Estimated by a model fitted to DFT

{"compound": "monoclinic Ir₄Si₅(10-1)/cubic ZrN(100) interface", "method": "ML-predicted r²SCAN+rVV10", "work of separation [J/m²]": 2.29}
{"compound": "cubic Nb(110)/trigonal Ag₂BaS₂(10-11) interface", "method": "ML-predicted r²SCAN+rVV10", "remark": "this method failed a lab check: work of separation", "work of separation [J/m²]": 2.12}
{"compound": "hexagonal Zr₅Si₃(10-10)/cubic Au(111) interface", "method": "ML-predicted r²SCAN+rVV10", "work of separation [J/m²]": 3.76}
{"compound": "cubic YPt₃(100)/orthorhombic InPO₄(001) interface", "method": "ML-predicted r²SCAN+rVV10", "remark": "this method failed a lab check: work of separation", "work of separation [J/m²]": 2.52}
{"compound": "tetragonal Ta₂Ni(211)/cubic NbRh₃(100) interface", "method": "ML-predicted r²SCAN+rVV10", "work of separation [J/m²]": 5.33}
{"compound": "TaN(10-10) (P-6m2)/cubic SrMg(110) interface", "method": "ML-predicted r²SCAN+rVV10", "work of separation [J/m²]": 1.93}
{"compound": "cubic Ta(100)/cubic LaSb(100) interface", "method": "ML-predicted r²SCAN+rVV10", "work of separation [J/m²]": 2.49}
{"compound": "cubic Gd₂Sn₂O₇(110)/orthorhombic Ca₃VN₃(100) interface", "method": "ML-predicted r²SCAN+rVV10", "work of separation [J/m²]": 1.51}
{"compound": "hexagonal MoSe₂(0001)/rhombohedral KTbS₂(10-14) interface", "method": "ML-predicted r²SCAN+rVV10", "work of separation [J/m²]": 0.28}
{"compound": "Ni(111)–VB(101) interface", "method": "ML-predicted r²SCAN+rVV10", "remark": "this method has passed no lab check, and failed one on pairs that react", "work of separation [J/m²]": 4.37}
{"compound": "cubic YPd₃(110)/cubic FeNi₃(110) interface", "method": "ML-predicted r²SCAN+rVV10", "work of separation [J/m²]": 3.41}
{"compound": "orthorhombic BaAg₂(011)/cubic Rh₂P(110) interface", "method": "ML-predicted r²SCAN+rVV10", "work of separation [J/m²]": 1.85}